# Learned estimates of DFT results for possibly hypothetical materials (not simulated directly)

1. Hg0.0625Zn0.9375Se0.1875Te0.8125/In0.25Al0.4375Ga0.3125As on InAs(001): ML-HSE06 + spin-orbit coupling (remark: this method failed a lab check) conduction band offset (In0.25Al0.4375Ga0.3125As relative to Hg0.0625Zn0.9375Se0.1875Te0.8125) -0.60 eV
2. interface of Ga0.625In0.375As with CdSe (substrate: InP0.625Sb0.375(001)): ML-HSE06 + spin-orbit coupling (remark: this method failed a lab check) conduction band offset (CdSe relative to In0.375Ga0.625As) 0.22 eV
3. interface of Ga0.0625Al0.9375Sb with Al0.1875In0.8125As (substrate: InAs(110)): ML-HSE06 + spin-orbit coupling (remark: this method failed a lab check) conduction band offset (In0.8125Al0.1875As relative to Al0.9375Ga0.0625Sb) -1.15 eV
4. interface of In0.625Al0.375As0.9375P0.0625 with In0.375Al0.4375Ga0.1875As (substrate: InP(001)): ML-HSE06 + spin-orbit coupling (remark: this method failed a lab check) conduction band offset (In0.375Al0.4375Ga0.1875As relative to In0.625Al0.375As0.9375P0.0625) 0.09 eV
5. interface of AlP0.25As0.75 with In0.4375Al0.125Ga0.4375As (substrate: InP(001)): ML-HSE06 + spin-orbit coupling (remark: this method failed a lab check) conduction band offset (In0.4375Al0.125Ga0.4375As relative to AlAs0.75P0.25) -0.31 eV
6. GaP0.6875Sb0.3125/AlP on Ge(110): ML-HSE06 + spin-orbit coupling (remark: this method failed a lab check) conduction band offset (AlP relative to GaP0.6875Sb0.3125) -0.49 eV
7. interface of In0.25Ga0.75As0.5P0.5 with GaSb0.375As0.625 (substrate: In0.5Al0.5As(001)): ML-HSE06 + spin-orbit coupling (remark: this method failed a lab check) conduction band offset (GaAs0.625Sb0.375 relative to In0.25Ga0.75As0.5P0.5) 0.04 eV
8. interface of In0.4375Ga0.5625As0.4375Sb0.5625 with AlSb0.6875As0.3125 (substrate: GaAs0.25Sb0.75(001)): ML-HSE06 + spin-orbit coupling (remark: this method failed a lab check) conduction band offset (AlAs0.3125Sb0.6875 relative to In0.4375Ga0.5625As0.4375Sb0.5625) 0.69 eV
9. interface of Ga0.8125Al0.1875As with Al0.625Ga0.375As0.4375Sb0.5625 (substrate: In0.375Al0.625As(001)): ML-HSE06 + spin-orbit coupling (remark: this method failed a lab check) conduction band offset (Al0.625Ga0.375As0.4375Sb0.5625 relative to Al0.1875Ga0.8125As) 0.55 eV
10. In0.5625Ga0.4375As0.875P0.125/InAs0.3125P0.6875 on Ge(110): ML-HSE06 + spin-orbit coupling (remark: this method failed a lab check) conduction band offset (InAs0.3125P0.6875 relative to In0.5625Ga0.4375As0.875P0.125) 0.00 eV
11. interface of GaAs with In0.75Ga0.25As0.3125P0.6875 (substrate: AlP(110)): ML-HSE06 + spin-orbit coupling (remark: this method failed a lab check) conduction band offset (In0.75Ga0.25As0.3125P0.6875 relative to GaAs) -0.40 eV
12. interface of Hg0.125Mg0.875S0.75Te0.25 with Mg0.9375Cd0.0625Se (substrate: InP(110)): ML-HSE06 + spin-orbit coupling (remark: this method failed a lab check) conduction band offset (Cd0.0625Mg0.9375Se relative to Hg0.125Mg0.875S0.75Te0.25) 0.42 eV
13. interface of Ga0.75Al0.25N with Mg0.25Cd0.125Zn0.625O (substrate: ZnO(0001)): ML-HSE06 + spin-orbit coupling (remark: this method failed a lab check) conduction band offset (Mg0.25Cd0.125Zn0.625O relative to Al0.25Ga0.75N) -0.60 eV
14. interface of In0.25Al0.25Ga0.5Sb with AlSb (substrate: AlSb(110)): ML-HSE06 + spin-orbit coupling (remark: this method failed a lab check) conduction band offset (AlSb relative to In0.25Al0.25Ga0.5Sb) 0.38 eV
15. interface of GaAs with Ga0.3125Al0.6875As (substrate: Ge(001)): ML-HSE06 + spin-orbit coupling (remark: this method failed a lab check) conduction band offset (Al0.6875Ga0.3125As relative to GaAs) 0.25 eV
16. GaAs/Al0.875Ga0.125As0.6875Sb0.3125 on GaSb(001): ML-HSE06 + spin-orbit coupling (remark: this method failed a lab check) conduction band offset (Al0.875Ga0.125As0.6875Sb0.3125 relative to GaAs) 0.76 eV